The numbers that follow are not calculations or measurements: all are machine-learned estimates of what the specified method would give. Some random noise has been added.

For a film of Nb(110) on V₂C(111) with 4.5 atoms of chlorine per square nanometre at the interface (remark: this method has passed no lab check, and failed one on pairs that react), the work of separation after relaxation at the ML-predicted r2SCAN+rVV10 level of theory is 1.9 J/m².
With ML-predicted HSE06, the E_bind (neutral pair from neutral constituents, isolated defects minus complex) for a substitutional Cu impurity at the B site next to a substitutional Au impurity at the B site in c-BN is about 1.48 eV.
The pair binding energy for neutral defects (positive = bound) for Sr on Ge's site next to vanadium on Ge's site in zinc-blende SiGe (F-43m, an ordered alloy), according to ML-predicted HSE06, is about 1.5 eV.
In the case of the Ni-Zr pair (Ni_{i}–Zr_{i}) in diamond cubic Si (Fd-3m, No. 227), the association energy (neutral defects, positive if bound) from ML-predicted HSE06 is 0.62 eV.
The ML-predicted r2SCAN data give the interface segregation energy for the oxygen interstitial where PtGe meets Si(111) (remark: an idealized interface) as -0.2 eV.
Using ML-predicted r2SCAN, we find that the best-site segregation energy (interface minus semiconductor interior) for interstitial nickel at the TaAl₃ (relaxed from COD 4312726)/Ge(110) interface (remark: an idealized interface) is -1.1 eV.
As for a F–Ni defect pair (F_i–Ni_i) in zinc blende SiGe (No. 216, ordered alloy), the binding energy E_b (positive means attraction) for neutral pair from neutral constituents with ML-predicted HSE06 comes out at about 1.0 eV.
What does ML-predicted r2SCAN+rVV10 give for the relaxed work of separation (cost per unit area of detaching the film, with the impurity on the more favourable face) of an overlayer of Au(111) on baddeleyite-structured HfO₂(1̄11) with 9.2 atoms of sulfur per square nanometre at the buried interface (remark: this method failed a lab check: a work of adhesion's change between two substrates)? 0.7 J/m².
This section concerns one selenium atom in place of a host Ge atom at the interface that Ge(111) forms with Sc (remark: an idealized interface), whose interfacial segregation energy in ML-predicted r2SCAN is -3.8 eV.
In ML-predicted HSE06, the incremental binding energy (separate cluster and interstitial minus the combined complex, all neutral) associated with the defect in Si made by adding interstitial nitrogen to the Bi4V cluster is about 0.7 eV.
In the ML-predicted HSE06 description of Hf on Si's site next to interstitial Sc in 4H-SiC (P63mc), the E_bind (neutral defects, energy cost of separating the pair) is 0.3 eV.
Going by ML-predicted HSE06, the binding energy (energy cost of separating the pair) for neutral pair from neutral constituents for the complex formed by a Sr substitutional and Ti at an interstitial site ($\mathrm{Sr_{Ge}}$–$\mathrm{Ti_{i}}$) in α-Ge should be about 2.2 eV.
The short answer is that the ML-predicted r2SCAN dopant segregation energy (positive if the dopant prefers the semiconductor interior to every interface site) for a single zirconium interstitial at the plane of contact between Cr (bcc) and Si(111) (remark: an idealized interface) is about -3.20 eV.
